Machine-learning estimates, not calculations

| Crystal | Space group | Case | Functional | Remark | Result |
|---|---|---|---|---|---|
| θ-Al2O3 | C2/m | Si at a site normally held by Al adjacent to substitutional Ca on the Al site | surrogate HSE06 | shallow levels aren't counted | charge transition level (+2/+1) below the conduction band minimum 6.53 eV |
| C-type Y2O3 | - | Si occupying one Y site directly beside Nb at a site normally held by Y | ML-predicted HSE06 | - | energy lowering upon pairing, Nb_Y(0) + Si_Y(-2) → Nb_Y–Si_Y(-2) 0.69 eV |
| rutile SnO2 | P42/mnm | Ca occupying one Sn site with Be on the Sn sublattice as its nearest neighbour | estimated HSE06 | - | neutral complex dissociation energy 1.95 eV |
| anatase TiO2 | I41/amd | Al atom occupying a Ti site next to a P_O substitution | ML-estimated HSE06 | - | binding energy for all-neutral constituents 2.53 eV |
| bixbyite indium(III) oxide | Ia-3, no. 206 | O-site S neighboring the vanadium interstitial | surrogate hybrid DFT (HSE06) | shallow levels aren't counted | (+7/+5) charge transition level above the VBM 0.08 eV |
| β-Ga2O3 | - | 1NN complex of Cl occupying one O site with one As atom in place of a host O atom | ML-HSE06 | shallow levels aren't counted | transition level above valence band (+1/0) 2.29 eV |
| CuAu-type InGaAs2 | - | nearest-neighbor pair of an extra, interstitial F atom and a Zn atom occupying a Ga site, an ordered alloy | ML-predicted HSE06 | shallow levels aren't counted | position of the 0/-2 level above the VBM 0.49 eV |
| Si3N4 | P63/m | C_int in charge state -2, β-phase | surrogate HSE06 | - | rate-limiting migration barrier 1.12 eV |
| hexagonal La2O3 | - | C_O + V_O complex with charge -2 | surrogate HSE06 | - | diffusion barrier 2.25 eV |
| ZrO2 | - | +5 state of interstitially diffusing Ta, tetragonal | ML-estimated HSE06 | - | long-range migration barrier 2.97 eV |
| AlN | P63mc | substitutional As on the N sublattice diffusing with a N vacancy in the -1 charge state, wurtzite | ML-estimated HSE06 | - | migration barrier 5.03 eV |
| YOF | R-3m | interstitial La carrying total charge +3, rhombohedral | ML-predicted r2SCAN | - | migration barrier 2.53 eV |
| hafnon (HfSiO4) | - | Cu on Si's site next to Zn on Hf's site | ML-estimated HSE06 | - | complex binding energy for total charge -2 0.79 eV |
| zinc-blende GaAs | - | Mo occupying one Ga site paired with the V_As defect at nearest-neighbour distance | ML-HSE06 | - | binding energy of the complex formed via Mo_Ga(0) + v_As(+1) → Mo_Ga–v_As(+1) 1.13 eV |
| wurtzite ZnO | - | interstitial Ni atom, q = +1 | ML-estimated HSE06 | - | energy barrier for diffusion (excluding formation) 0.44 eV |
| HfZrO4 | Pc | Ag on the Zr site next to a Hf vacancy, an ordered alloy | ML-predicted HSE06 | - | complex binding energy with E_F at the conduction band's bottom -1.17 eV |
| 4H-SiC | P63mc | F on Si's site next to Zn on Si's site | surrogate HSE06 | - | binding energy (positive if they attract) (between neutral defects) 3.52 eV |
| BN | F-43m | vacancy left by a missing N atom as a nearest neighbour of a single Co interstitial | ML-predicted HSE06 | - | fixed-charge binding energy (q = +2) 0.98 eV |
| TiC | Fm-3m | In hopping via vacancies, rock-salt, on C's site, paired with a vacancy of C | ML-predicted r2SCAN | - | activation energy for migration 5.77 eV |
| orthorhombic Si2N2O | - | 1NN complex of S on the N sublattice with the Ca_Si substitutional defect | surrogate HSE06 | shallow levels aren't counted | position of the +1/0 level above the VBM 1.23 eV |
| rutile GeO2 | - | Be on Ge's site next to C on O's site | ML-estimated HSE06 | shallow levels aren't counted | +4/+2 level relative to the VBM 1.4 eV |
| wurtzite GaN | P63mc | P_N-Ta_Ga pair | ML-predicted HSE06 | - | pair binding energy for a Fermi level at the valence band's top -0.12 eV |
| bulk 2H-MoS2 | - | nearest-neighbour pair of an extra Cu atom between lattice sites and Mn at a site normally held by Mo | surrogate HSE06 | - | neutral complex dissociation energy 1.08 eV |
| silicon | - | O on Si's site next to Se on Si's site | estimated HSE06 | - | binding energy (positive if they attract) (between neutral defects) 2.54 eV |
| monoclinic HfO2 | - | nearest-neighbor pair of strontium at a hafnium site and a Cu_Hf substitution | ML-HSE06 | - | binding energy (positive if they attract) (Cu_Hf(-3) + Sr_Hf(-2) → Cu_Hf–Sr_Hf(-5)) -0.82 eV |
| low quartz (SiO2) | - | complex of substitutional Be on the Si sublattice and a V_Si vacancy | ML-estimated HSE06 | - | Fermi-level-dependent binding energy at mid-gap 1.24 eV |
| zinc-blende ZnS | - | Ag_Zn-In_Zn complex | ML-HSE06 | - | stabilization energy of the pair in Ag_Zn(-1) + In_Zn(+1) → Ag_Zn–In_Zn(0) 0.47 eV |
| zinc-blende InP | F-43m | boron on the indium site paired with a vacant phosphorus site | ML-predicted HSE06 | shallow levels aren't counted | +1/0 level relative to the VBM 1.27 eV |
| Cu2O | Pn-3m | Ti(i) carrying total charge +4, cuprite | surrogate r2SCAN | - | kinetic barrier to long-range diffusion 0.85 eV |
| crystalline InGaZnO4, with Ga and Zn ordered in rows | - | nearest-neighbour pair of substitutional Se on the O site and Fe at an interstitial site | ML-predicted HSE06 | shallow levels aren't counted | transition level above valence band (+3/+2) 0.67 eV |
| fcc Au | - | Ag_Au–V_Au pair | ML-predicted r2SCAN | - | migration energy 0.91 eV |
| diamond-cubic Ge | - | Au at a Ge site next to B at a Ge site | ML-predicted HSE06 | - | binding energy (positive if they attract) (Au_Ge(0) + B_Ge(-1) → Au_Ge–B_Ge(-1)) -0.11 eV |